* ZnP$_2$(001)/InGaZnO$_4$(11-20): ML-r²SCAN+rVV10 with HSE06 band edges valence band offset of ZnP$_2$ with respect to InGaZnO$_4$ 1.88 eV
* trigonal Si$_3$N$_4$(10-10)/TaRuSb(110): ML-r²SCAN+rVV10 with HSE06 band edges valence band offset of Si$_3$N$_4$ with respect to TaRuSb -1.73 eV
* SrMg$_2$As$_2$(0001)/SrBi$_2$O$_4$(100): ML-r²SCAN+rVV10 with HSE06 band edges valence band offset of SrMg$_2$As$_2$ with respect to SrBi$_2$O$_4$ 2.36 eV
* FeP$_2$(101)/CaZn$_2$P$_2$(0001): ML-r²SCAN+rVV10 with HSE06 band edges valence band offset of FeP$_2$ with respect to CaZn$_2$P$_2$ -0.30 eV
* PbI$_2$(0001) [4H polytype]/hexagonal MoS$_2$(0001), fit 2: ML-r²SCAN+rVV10 with HSE06 band edges valence band offset of PbI$_2$ with respect to MoS$_2$ -0.85 eV
* ZnTiO$_3$(10-14)/SnO$_2$(100): ML-r²SCAN+rVV10 with HSE06 band edges valence band offset of ZnTiO$_3$ with respect to SnO$_2$ 0.23 eV
* Cu$_2$CdGeSe$_4$(001)/SiGe(110): ML-r²SCAN+rVV10 with HSE06 band edges valence band offset of Cu$_2$CdGeSe$_4$ with respect to SiGe -0.25 eV
* P42/nmc HgI2(001) on Fd-3m ZnRh2O4(110), fit 2: ML-r²SCAN+rVV10 with HSE06 band edges valence band offset of HgI$_2$ with respect to ZnRh$_2$O$_4$ -0.17 eV
* R3c Ag3AsS3(11-20) on Fm-3m CaTe(100): ML-r²SCAN+rVV10 with HSE06 band edges valence band offset of Ag$_3$AsS$_3$ with respect to CaTe -0.01 eV
* LaN(100)/MgGeP$_2$(110): ML-r²SCAN+rVV10 with HSE06 band edges valence band offset of LaN with respect to MgGeP$_2$ -0.01 eV
* CuAlS$_2$(110)/rhombohedral Al$_2$O$_3$(11-23): ML-r²SCAN+rVV10 with HSE06 band edges valence band offset of CuAlS$_2$ with respect to Al$_2$O$_3$ 3.15 eV
* CaTiO$_3$(010)/KHgF$_3$(100): ML-r²SCAN+rVV10 with HSE06 band edges valence band offset of CaTiO$_3$ with respect to KHgF$_3$ 0.08 eV
* PbS(110)/ScAlN$_2$(010) [wurtzite (10-10)]: ML-r²SCAN+rVV10 with HSE06 band edges valence band offset of PbS with respect to ScAlN$_2$ 1.11 eV
* Fm-3m SrO(100) on P21/c Ba2TiO4(10-1): ML-r²SCAN+rVV10 with HSE06 band edges valence band offset of SrO with respect to Ba$_2$TiO$_4$ 1.06 eV
* Fd-3m Gd2Sn2O7(110) on P-3m1 SrMg2N2(0001), fit 2: ML-r²SCAN+rVV10 with HSE06 band edges (remark: 4f levels left out) valence band offset of Gd$_2$Sn$_2$O$_7$ with respect to SrMg$_2$N$_2$ -2.54 eV
* P-3m1 Mg3Sb2(0001) on F-43m InP(110): ML-r²SCAN+rVV10 with HSE06 band edges valence band offset of Mg$_3$Sb$_2$ with respect to InP 0.77 eV